Values estimated by a neural network for real and hypothetical materials (not calculations)

crystal, method, result
ferroelectric orthorhombic HfO2(110)/Rb2S(110) heterojunction, ML-r2SCAN+rVV10 with HSE06 band edges, valence band discontinuity ΔE_v (positive if higher in HfO2) -1.7 eV
I-42d CdSiAs2(110) on P-3m1 Hf2N2S(0001), ML-r2SCAN+rVV10 with HSE06 band edges, valence band discontinuity ΔE_v (positive if higher in CdSiAs2) 0.9 eV
cubic SrZrO3(110)/Bi2TeO6(111) heterojunction, ML-r2SCAN+rVV10 with HSE06 band edges, valence band discontinuity ΔE_v (positive if higher in SrZrO3) 0.1 eV
BeTe(111)A/GaS(0001) heterojunction, ML-r2SCAN+rVV10 with HSE06 band edges, valence band discontinuity ΔE_v (positive if higher in BeTe) 1.8 eV
P4/nmm LaOBr(001) on P4/nmm CaHBr(001), ML-r2SCAN+rVV10 with HSE06 band edges, valence band discontinuity ΔE_v (positive if higher in LaOBr) -0.5 eV
Cu3VS4(110)/V2MoO8(010) heterojunction, ML-r2SCAN+rVV10 with HSE06 band edges, valence band discontinuity ΔE_v (positive if higher in Cu3VS4) 1.3 eV
Pm-3m Sr3BiN(110) on Im-3 IrSb3(110), ML-r2SCAN+rVV10 with HSE06 band edges, valence band discontinuity ΔE_v (positive if higher in Sr3BiN) -0.2 eV
"P63/mmc LiO(11-20) on Fd-3m Si(100), fit 3", ML-r2SCAN+rVV10 with HSE06 band edges, valence band discontinuity ΔE_v (positive if higher in LiO) -2.3 eV